# ML estimates for materials that may not exist (not calculations)

orthorhombic AuBa2Si(011) surface (space group Cmcm) | an ML model of the study of adsorption in HSE06 (starting from r²SCAN's structures) | adsorption energy of COOH by HSE06: -1.82 eV
monoclinic ordered HgGeAs0.5P1.5 (space group C2), N-for-As substitution, Δμ at the growth limit of lowest defect ΔHf | ML-r²SCAN with HSE06 band edges (remark: further charges may be stable) | formation energy with Fermi level in mid gap: 2.25 eV
tetragonal GaMg(110) surface (space group P4/mmm) | ML-r²SCAN | work function: 3.90 eV
MgS0.5Se0.4375Te0.0625/Hg0.375Zn0.3125Mg0.3125S0.875Te0.125 (substrate: AlAs(001)) | ML-HSE06 + spin-orbit coupling (remark: this method failed a lab check) | hole barrier from the first layer into the second: -0.41 eV
tetragonal CaB2C2 (space group I4/mcm), N-for-C substitution | ML-r²SCAN with HSE06 band edges (remark: further charges may be stable) | transition level above valence band (+1/0): 0.95 eV
orthorhombic LiDyBaTe3 (space group Cmcm), Li interstitial migration, ion charge: 1, path: the easiest | ML-HSE06 on a learned potential's paths | migration barrier: 0.59 eV
tetragonal MoCaO4 (space group I41/a), vanadium-for-Ca substitution | ML-r²SCAN with HSE06 band edges (remark: further charges may be stable) | transition level above valence band (+1/0): 3.26 eV
tetragonal AuPd4 (space group I4/m) | ML-r²SCAN | predicted band gap: 0.00 eV